Learned estimates of DFT results for real and hypothetical materials (not calculations)

According to ML-r²SCAN+rVV10 shifted to the HSE06 gap, C4H10N4O2 (space group C2/c) has a threshold energy for direct absorption of 10 per micrometer of 5.97 eV. At the ML-r²SCAN shifted to the HSE06 gap level, BaTi4(AsO4)6 (space group R-3, rhombohedral) shows a threshold energy for direct absorption of 10 per micrometer of 5.10 eV. At the ML-r²SCAN shifted to the HSE06 gap level, Na4GaAlTa2O10 (space group Cc, monoclinic) shows a threshold energy for direct absorption of 10 per micrometer of 5.68 eV. At the ML-r²SCAN+rVV10 shifted to the HSE06 gap level, HfF4 (space group P-1, triclinic) shows a threshold energy for direct absorption of 10 per micrometer of 9.19 eV. At the ML-r²SCAN+rVV10 shifted to the HSE06 gap level, Cs3La3CeS8 (space group R-3m, rhombohedral) shows a threshold energy for direct absorption of 10 per micrometer of 3.17 eV. According to ML-r²SCAN+U shifted to the HSE06 gap, Al2Zn6FeSb3O18 (space group P-1) has a threshold energy for direct absorption of 10 per micrometer of 4.57 eV. At the ML-r²SCAN shifted to the HSE06 gap level, YSn2O4I (space group P3m1) shows a threshold energy for direct absorption of 10 per micrometer of 3.30 eV. At the ML-r²SCAN shifted to the HSE06 gap level, K2SrO2 (space group C2/m, monoclinic) shows a threshold energy for direct absorption of 10 per micrometer of 4.33 eV. According to ML-r²SCAN shifted to the HSE06 gap, Cs2PbF4 (space group I4/mmm) has a threshold energy for direct absorption of 10 per micrometer of 5.24 eV. At the ML-r²SCAN shifted to the HSE06 gap level, CsCO (space group I4/mmm, tetragonal) shows a threshold energy for direct absorption of 10 per micrometer of 4.89 eV. At the ML-r²SCAN shifted to the HSE06 gap level, Sr2SiSnS5 (space group Cmc21, orthorhombic) shows a threshold energy for direct absorption of 10 per micrometer of 3.15 eV. At the ML-r²SCAN+rVV10 shifted to the HSE06 gap level, C7H12AgBrN2Mo7S (space group P-1, triclinic) shows a threshold energy for direct absorption of 10 per micrometer of 2.07 eV. At the ML-r²SCAN shifted to the HSE06 gap level, SrCa2ZnF8 (space group Pmmm) shows a threshold energy for direct absorption of 10 per micrometer of 9.21 eV. At the ML-r²SCAN+rVV10 shifted to the HSE06 gap level, Sn(SO4)2 (space group P-3) shows a threshold energy for direct absorption of 10 per micrometer of 6.39 eV. At the ML-r²SCAN shifted to the HSE06 gap level, CsPaPuO6 (space group Imma, orthorhombic) shows a threshold energy for direct absorption of 10 per micrometer of 3.08 eV. At the ML-r²SCAN shifted to the HSE06 gap level, RbLi3S2 (space group C2/m, monoclinic) shows a threshold energy for direct absorption of 10 per micrometer of 5.08 eV. At the ML-r²SCAN shifted to the HSE06 gap level, Sm3BaAlS7 (space group P63, hexagonal) shows a threshold energy for direct absorption of 10 per micrometer of 3.86 eV. At the ML-r²SCAN shifted to the HSE06 gap level, CaMgTe2 (space group P3121) shows a threshold energy for direct absorption of 10 per micrometer of 3.51 eV. At the ML-r²SCAN shifted to the HSE06 gap level, ScInSe2 (space group P-1, triclinic) shows a threshold energy for direct absorption of 10 per micrometer of 2.11 eV. According to ML-r²SCAN shifted to the HSE06 gap, Y2Ga3Cu3H6Cl3O12 (space group P-1) has a threshold energy for direct absorption of 10 per micrometer of 4.60 eV. At the ML-r²SCAN+rVV10 shifted to the HSE06 gap level, Pb3ZrO5 (space group P4/nmm, tetragonal) shows a threshold energy for direct absorption of 10 per micrometer of 3.75 eV. According to ML-r²SCAN shifted to the HSE06 gap, La2RhH7 (space group P3121) has a threshold energy for direct absorption of 10 per micrometer of 1.73 eV. At the ML-r²SCAN+rVV10 shifted to the HSE06 gap level, Y2Zn5In6Te12Se5 (space group R3m, rhombohedral) shows a threshold energy for direct absorption of 10 per micrometer of 2.49 eV. According to ML-r²SCAN+rVV10 shifted to the HSE06 gap, CsNbTeCl4 (space group C2, monoclinic) has a threshold energy for direct absorption of 10 per micrometer of 2.38 eV.